{"formula": "BaLa3Mn3AlSi4B12", "sg": "#1", "case": "(210) surface", "xc": "ML-r²SCAN", "specific surface energy [J m⁻²]": 1.34}